At the ML-HSE06 level, V_P in Na3Cu3P2 [R-3m, rhombohedral] (remark: further charges may be stable) shows a (0/-1) acceptor level above the valence band of 1.3 eV.
At the ML-r2SCAN level, GaN(0001) with a Hf2Au overlayer shows an areal energy density of the interface of -0.2 J m⁻².
According to ML-r²SCAN+rVV10, CuHg2InS4 [Pmn21, orthorhombic] has a bulk elastic modulus of 68 GPa.
At the ML-r2SCAN level, glassy Nb2O5-Y2O3-HfO2-ZrO2 (molar ratio 24.1:21.9:38:16.1) (remark: a learned potential made the glass) shows a static dielectric constant ε_0 of 21.